Rough figures, taken from calculations and perturbed at random

compound	space group	system	functional	result
monoclinic HfO<sub>2</sub>	P2<sub>1</sub>/c	scandium substituting for hafnium complexed with strontium substituting for hafnium (ScHf–SrHf)	approximate HSE06	E<sub>b</sub> for Sc<sub>Hf</sub> (q = -1) + Sr<sub>Hf</sub> (q = -2) -> (Sc<sub>Hf</sub>-Sr<sub>Hf</sub>) (q = -3) (isolated defects minus complex) 0.02 eV
diamond cubic Si	Fd-3m	Te on Si's site next to interstitial O	approximate HSE06	(+/0) CTL above the VBM 1.07 eV